A fitted model's guesses (not first-principles results).

Within ML-r2SCAN+rVV10 with HSE06 band edges, R-3m Ca2PI(10-11) on Cmcm MgTi2O5(001) is found to have a hole barrier from Ca$_2$PI into MgTi$_2$O$_5$ of 3.01 eV.
Within ML-r2SCAN+rVV10 with HSE06 band edges, a P31c Si$_3$N$_4$(10-10)/Pnma CaZrO$_3$(100) junction is found to have a hole barrier from Si$_3$N$_4$ into CaZrO$_3$ of 2.11 eV.
P63/mmc GaS(0001) on Fdd2 PtF4(100) was studied in ML-r2SCAN+rVV10 with HSE06 band edges, where its hole barrier from GaS into PtF$_4$ equals 2.02 eV.
a Fm-3m KCl(110)/P-4m2 AlInP$_2$(100) [zincblende (110)] junction was studied in ML-r2SCAN+rVV10 with HSE06 band edges, where its hole barrier from KCl into AlInP$_2$ equals -3.59 eV.
Within ML-r2SCAN+rVV10 with HSE06 band edges, a F-43m GaSb(110)/P-3m1 ZrS$_2$(0001) junction is found to have a hole barrier from GaSb into ZrS$_2$ of 1.52 eV.
Within ML-r2SCAN+rVV10 with HSE06 band edges, a P-3m1 SrMg$_2$N$_2$(0001)/P6$_3$/mmc AgCoO$_2$(10-10) junction is found to have a hole barrier from SrMg$_2$N$_2$ into AgCoO$_2$ of 1.27 eV.
I41/amd TaBO4(100) on P63/mmc MoTe2(0001), fit 2 was studied in ML-r2SCAN+rVV10 with HSE06 band edges, where its hole barrier from TaBO$_4$ into MoTe$_2$ equals -3.92 eV.
Within ML-r2SCAN+rVV10 with HSE06 band edges, R-3m Tl2O(0001) on P-3m1 Ho2O2Se(01-11) (remark: 4f levels left out) is found to have a hole barrier from Tl$_2$O into Ho$_2$O$_2$Se of 0.02 eV.